Calculated results with some random noise added

| crystal | space group | case | functional | remark | result |
|---|---|---|---|---|---|
| GaN | - | C replacing N adjacent to Fe replacing Ga | approximate HSE06 | C_N–Fe_Ga(+3) has rearranged away from the named sites | transition level above valence band (+3/0) 0.65 eV |
| zinc-blende GaAs | F-43m | C on As's site next to a vacancy of As | approximate HSE06 | - | transition level above valence band (0/-2) 1.43 eV |
| hexagonal La2O3 | P-3m1 | Hf on La's site next to Zr on La's site | approximate HSE06 | a level of Hf_La–Zr_La(-1) may be missing | transition level above valence band (0/-1) 4.96 eV |
| monoclinic HfO2 | P21/c | S on O's site next to interstitial N | approximate HSE06 | S_O–N_i(+1) can rearrange into a lower defect; S_O–N_i(-1) can rearrange into a lower defect; S_O–N_i can rearrange into a lower defect; a level of S_O–N_i may be missing | transition level above valence band (+1/-1) 2.64 eV |